# Predictions of a model fitted to DFT

ML-r²SCAN run on a-SiO2/a-HfO2 interface with Pm–La oxide interlayer (cation ratio 75:25) (remark: a learned potential made the glass; this method failed a lab check; the HfO2 is largely crystalline) finished: threshold shift = -0.580 V
ML-r²SCAN run on a-SiO2/a-HfO2 interface with Eu–La oxide interlayer (cation ratio 50:50) (remark: a learned potential made the glass; this method failed a lab check; the HfO2 is largely crystalline) finished: threshold shift = -0.547 V
ML-r²SCAN run on amorphous SiO2/HfO2 with an oxide layer of 75% Mo and 25% Sn (remark: a learned potential made the glass; this method failed a lab check; the HfO2 is largely crystalline) finished: threshold shift = -0.230 V
ML-r²SCAN run on a-SiO2/a-HfO2 interface with Pm–Rb oxide interlayer (cation ratio 75:25) (remark: a learned potential made the glass; this method failed a lab check; the HfO2 is largely crystalline) finished: threshold shift = -0.931 V